Machine-learning estimates, not calculations

| formula | functional | remark | work of interfacial separation [J m-2] |
|---|---|---|---|
| Cmcm ScGe(010) grown on Fm3̄m NaCl(100) | estimated r²SCAN+rVV10 | this method failed a lab check: work of separation | 0.78 |
| Fd3̄m C(111) grown on R3̄m RbLaO₂(0001) | estimated r²SCAN+rVV10 | - | 0.43 |
| Pnma SrRuO₃(010) grown on Fm3̄m La(100) | estimated r²SCAN+rVV10 | - | 5.26 |
| Pmmn CuTe(001) grown on P2₁3 CoSi(100) | estimated r²SCAN+rVV10 | - | 0.91 |
| Fdd2 Y₃Ge₅(010) grown on Pnma ZrPtGe(100) | estimated r²SCAN+rVV10 | - | 2.57 |
| Fm3̄m Pt(100) grown on R3̄m Y₂C(101̄4) | estimated r²SCAN+rVV10 | - | 4.42 |
| Pm3̄m ErMg(110) grown on I4/mmm La₂BiO₂(101) | estimated r²SCAN+rVV10 | - | 1.91 |
| Fm3̄m Rb₂PtCl₆(111) grown on Fm3̄m PbF₂(111) | estimated r²SCAN+rVV10 | - | 0.36 |
| F4̄3m ZnTe(111)A grown on R3̄m Bi₂Te₃(0001) | estimated r²SCAN+rVV10 | - | 0.35 |
| Im3̄m W(100) grown on P6/mmm La₁₀Si₈O₃(101̄0) | estimated r²SCAN+rVV10 | - | 3.85 |
| P4̄m2 InGaP₂(100) [zincblende (110)] grown on F4̄3m BP(110) | estimated r²SCAN+rVV10 | - | 1.77 |
| P63/m Nb3S4(10-10) on Pm-3m Ni3Si(110) | estimated r²SCAN+rVV10 | - | 2.64 |
| I4₁/amd YSi₂(103) grown on Im3̄m Ta(111) | estimated r²SCAN+rVV10 | - | 3.87 |
| P21/m MoTe2(001) on P63/mmc TaS2(0001) | estimated r²SCAN+rVV10 | - | 0.35 |
| P3̄m1 HfS₂(0001) grown on F4̄3m BeSe(111)A | estimated r²SCAN+rVV10 | - | 0.44 |
| P6₃/mmc MoTe₂(0001) grown on Pnma SrV₂O₆(100) | estimated r²SCAN+rVV10 | - | 0.24 |
| P6/mmm SrPd₅(101̄0) grown on R3̄m KErTe₂(101̄1) | estimated r²SCAN+rVV10 | this method failed a lab check: work of separation | 1.47 |
| P4/mbm V₃B₂(110) grown on P6₃/mmc Zn(0001) | estimated r²SCAN+rVV10 | - | 3.5 |
| Pnma Cr₃C₂(100) grown on Pm3̄m YPt₃(110) | estimated r²SCAN+rVV10 | - | 4.48 |
| Imm2 Cu₂GeTe₃(101) grown on P4/nmm BiOF(001) | estimated r²SCAN+rVV10 | this method failed a lab check: work of separation | 0.37 |
| P6/mmm TiB₂(0001) grown on Pm3̄m HfIr₃(110) | estimated r²SCAN+rVV10 | - | 6.42 |
| I4̄2d CuBS₂(101) grown on Pnma SrCaSn(100) | estimated r²SCAN+rVV10 | - | 1.45 |
| P2₁3 PtAl(110) grown on P6̄m2 MoC(101̄0) | estimated r²SCAN+rVV10 | - | 3.21 |
| Pm3̄m CoGa(110) grown on P4₁2₁2 SiO₂(100) | estimated r²SCAN+rVV10 | this method failed a lab check: work of separation | 2.1 |
| P63/mmc Ti2GaN(0001) on C2/m In2Ge2O7(111) | estimated r²SCAN+rVV10 | this method failed a lab check: work of separation | 4.61 |
| Pna21 MgSiN2(010) on Fm-3m CdF2(110) | estimated r²SCAN+rVV10 | - | 1.55 |
| F4̄3m ScPdSb(110) grown on P3̄m1 HfS₂(0001) | estimated r²SCAN+rVV10 | - | 0.73 |
| Imma NiFe₂O₄(100) [spinel (110)] grown on Fm3̄m SrF₂(110) | estimated r²SCAN+rVV10 | - | 1 |
| I4/mmm BaO₂(110) grown on Fm3̄m NaBr(100) | estimated r²SCAN+rVV10 | - | 0.44 |
| P4/mmm NbIr(100) grown on Fd3̄m Si(100) | estimated r²SCAN+rVV10 | this method failed a lab check: work of separation | 4.33 |
| Pnma HfSi(001) grown on P6₃/mmc Tm(0001) | estimated r²SCAN+rVV10 | - | 2.86 |
| Pbcn W₂C(010) grown on I4/mmm NbPd₃(001) | estimated r²SCAN+rVV10 | - | 4.93 |